Learned estimates of DFT results for known or invented materials.

ML-r2SCAN shifted to the HSE06 gap run on As4BeMgSi2 (P-1, #2) finished: absorption threshold for vertical transitions at α = 1 μm⁻¹ = 2.21 eV
ML-DFT-r2SCAN run on Ba2La6Ag3 (P-62m) finished: interband part of Im ε(ω) at a photon energy of 5 eV = 3.49
ML-DFT-r2SCAN run on Ag2BeSnTe4 (I-4, #82) finished: hole eff. mass (ab plane) = 0.45 m₀
ML-DFT-r2SCAN run on CoPd2 (Cmc2_1, #36) finished: magnitude of the spin polarization at the Fermi level = 59.2 %
ML-DFT-r2SCAN run on Al6C2Ga13Ge2Zr4 (I4/mmm, #139) finished: elastic constant C12 = 67 GPa
ML-r2SCAN+rVV10 shifted to the HSE06 gap run on AlCuThSe3 (Cmcm) finished: index of refraction n for 589 nm light = 3.60
ML-r2SCAN+U run on Mo2O12V3 (Imm2, #44) finished: DOS spin polarization at E_F = 100 %
ML-r2SCAN+rVV10 shifted to the HSE06 gap run on Ga4IKO6 (P6/mmm, #191) finished: refractive index for 589 nm light polarised normal to the c axis = 1.94
ML-DFT-r2SCAN run on C13H19Cl2NO (P-1, #2) finished: bandgap (r2SCAN, SOC not included) = 3.34 eV
ML-DFT-r2SCAN run on ClCu3S3Te (R3m, #160), at 300 K finished: frequency below which phonons contribute 50% of κ_L = 28.6 1/cm
ML-DFT-r2SCAN run on IrMn2Zn (Fm-3m, #225) finished: unscreened Drude plasma frequency ħω_p = 4.12 eV
ML-DFT-r2SCAN run on AcRu2Si2 (I4/mmm, #139) finished: interband part of Im ε(ω) at a photon energy of 1 eV = 15.5
ML-r2SCAN+rVV10 run on YbHgSn2P2 (P-3m1) finished: CIE L* = 73.6
ML-r2SCAN+rVV10, against HSE06's band edges run on WAs2S2 (Pc), interstitial H finished: deepest defect transition level, from the nearer of the VBM and CBM = 0.458 eV
ML-r2SCAN+rVV10 run on Ni4O3 (Pm-3m, #221) finished: density = 7.11 g cm⁻³
ML-DFT-r2SCAN run on Ca2Ga2H2O8Si (I-42m, #121) finished: predicted volume deformation potential of the minimum direct band gap = -3.71 eV